Learned estimates of DFT results.

Ba2HfO4 [#139], Rb on the Ba site (Rb(Ba)), in the growth that favours it most
functional: ML-r2SCAN with HSE06 band edges
remark: further charges may be stable
formation energy E_f of the defect with charge 0 for a Fermi level at the top of the valence band: 1.17 eV

ordered MgSiAs1.5P0.5 [#5], O on the As site (O(As)), in the growth that favours it most
functional: ML-r2SCAN with HSE06 band edges
remark: further charges may be stable
formation energy E_f of the defect with charge 0 for a Fermi level at the top of the valence band: 2.51 eV

ZrBaF6 [#13], F self-interstitial (F(i)), in the growth that favours it most
functional: ML-r2SCAN+rVV10 with HSE06 band edges
remark: further charges may be stable
formation energy E_f of the defect with charge 0 for a Fermi level at the top of the valence band: 1.74 eV

Cd4BeS5 [#82], F on the S site (F(S)), in the growth that favours it most
functional: ML-r2SCAN with HSE06 band edges
remark: further charges may be stable
formation energy E_f of the defect with charge 0 for a Fermi level at the top of the valence band: 2.08 eV

CdAl4As4S [#44], Mn on the Al site (Mn(Al)), in the growth that favours it most
functional: ML-r2SCAN with HSE06 band edges
remark: further charges may be stable
formation energy E_f of the defect with charge 0 for a Fermi level at the top of the valence band: 0.98 eV

tin telluride (SnTe) [#160], In on the Sn site (In(Sn)), in the growth that favours it most
functional: ML-r2SCAN+rVV10 with HSE06 band edges
remark: further charges may be stable
formation energy E_f of the defect with charge 0 for a Fermi level at the top of the valence band: 0.31 eV

BeSnAs2 [#122], Li on the Be site (Li(Be)), in the growth that favours it most
functional: ML-r2SCAN with HSE06 band edges
remark: further charges may be stable
formation energy E_f of the defect with charge 0 for a Fermi level at the top of the valence band: 1.03 eV

TeO2 [P212121], interstitial H, in the growth that favours it most
functional: ML-r2SCAN with HSE06 band edges
remark: further charges may be stable
formation energy E_f of the defect with charge 0 for a Fermi level at the top of the valence band: 1.78 eV

HgB2O4 [Fd-3m], Hg on B's site, in the growth that favours it most
functional: ML-r2SCAN with HSE06 band edges
remark: further charges may be stable
formation energy E_f of the defect with charge 0 for a Fermi level at the top of the valence band: 4.67 eV

Na4UO5 [#87], O self-interstitial (O(i)), in the growth that favours it most
functional: ML-r2SCAN with HSE06 band edges
remark: further charges may be stable
formation energy E_f of the defect with charge 0 for a Fermi level at the top of the valence band: 2.14 eV

AgGa2PSe2 [#119], Se on the P site (Se(P)), in the growth that favours it most
functional: ML-r2SCAN+rVV10 with HSE06 band edges
remark: further charges may be stable
formation energy E_f of the defect with charge 0 for a Fermi level at the top of the valence band: 1.01 eV

ordered MgTe0.25Se2.75Mo0.5W0.5 [#215], Se self-interstitial (Se(i)), in the growth that favours it most
functional: ML-r2SCAN+rVV10 with HSE06 band edges
remark: further charges may be stable
formation energy E_f of the defect with charge 0 for a Fermi level at the top of the valence band: 1.82 eV

ScInF4 [#63], Al on the Sc site (Al(Sc)), in the growth that favours it most
functional: ML-r2SCAN with HSE06 band edges
remark: further charges may be stable
formation energy E_f of the defect with charge 0 for a Fermi level at the top of the valence band: 0.66 eV

Sr4As2O [#139], F on the O site (F(O)), in the growth that favours it most
functional: ML-r2SCAN+rVV10 with HSE06 band edges
remark: further charges may be stable
formation energy E_f of the defect with charge 0 for a Fermi level at the top of the valence band: 0.57 eV

Ca5Ga2Sb6 [#55], H interstitial (H(i)), in the growth that favours it most
functional: ML-r2SCAN+rVV10 with HSE06 band edges
remark: further charges may be stable
formation energy E_f of the defect with charge 0 for a Fermi level at the top of the valence band: 1.48 eV

K2Te [Fm-3m], O on Te's site, in the growth that favours it most
functional: ML-r2SCAN+rVV10 with HSE06 band edges
remark: further charges may be stable
formation energy E_f of the defect with charge 0 for a Fermi level at the top of the valence band: 1.34 eV